Q: What does ML-r2SCAN+rVV10 give for a neutral vacant Se site (Va_{Se}) in Ag2CdSiTe2Se2 (No. 42) (Se-rich growth conditions)?
A: The defect formation energy is 2.09 eV.

Task: estimate the ML-DFT (r2SCAN) result for a neutral Mo vacancy in Mo3RuAl5B3 (P4/mmm) (Mo-rich).
Answer: defect formation energy 1.79 eV

Q: What does ML-r2SCAN+D4 give for a neutral Te vacancy in GeTe (Ama2) (Te-rich)?
A: The defect formation energy is 1.83 eV.

Q: What does ML-DFT (r2SCAN) give for a neutral Ba vacancy in BaIn (Pm-3m) (Ba-rich)?
A: The defect formation energy is 2.09 eV.

Q: What does ML-DFT (r2SCAN) give for a neutral vacant Ag site (Va_{Ag}) in AgZn3InS5 (No. 1) (Ag-rich growth conditions)?
A: The defect formation energy is 1.40 eV.

Task: estimate the ML-hybrid DFT (HSE06) result for a neutral vacant O site (Va_{O}) in CsTaTeO6 (No. 91) (O-rich growth conditions).
Answer: defect formation energy 2.38 eV

Q: What does ML-r2SCAN+rVV10 give for a neutral vacant I site (Va_{I}) in Sr2AgSbI2 (No. 194) (I-rich growth conditions)?
A: The defect formation energy is 3.58 eV.

Q: What does ML-DFT (r2SCAN) give for a neutral vacant O site (Va_{O}) in chromium(III) tantalate (No. 109) (O-rich growth conditions)?
A: The defect formation energy is 5.82 eV.

Q: What does ML-r2SCAN+U give for a neutral vacant O site (Va_{O}) in GdVO3 (No. 62) (O-rich growth conditions)?
A: The defect formation energy is 6.37 eV.

Q: What does ML-DFT (r2SCAN) give for a neutral Sr vacancy in Sr23O22(O2)2 (P4mm) (Sr-rich)?
A: The defect formation energy is 5.92 eV.

Q: What does ML-DFT (r2SCAN) give for a neutral vacant O site (Va_{O}) in aluminum orthovanadate (No. 63) (O-rich growth conditions)?
A: The defect formation energy is 5.07 eV.

Task: estimate the ML-DFT (r2SCAN) result for a neutral vacant O site (Va_{O}) in NaSc(SO4)2 (No. 12) (O-rich growth conditions).
Answer: defect formation energy 2.77 eV

Task: estimate the ML-r2SCAN+U result for a neutral vacant O site (Va_{O}) in K4V5O10 (No. 1) (O-rich growth conditions).
Answer: defect formation energy 5.24 eV

Task: estimate the ML-DFT (r2SCAN) result for a neutral V vacancy in Ni11V6O26 (P-1) (V-rich).
Answer: defect formation energy 10.96 eV

Q: What does ML-DFT (r2SCAN) give for a neutral vacant O site (Va_{O}) in Ca2AlTaO6 (No. 87) (O-rich growth conditions)?
A: The defect formation energy is 7.10 eV.

Q: What does ML-DFT (r2SCAN) give for a neutral vacant O site (Va_{O}) in La3CuO6 (No. 72) (O-rich growth conditions)?
A: The defect formation energy is 1.62 eV.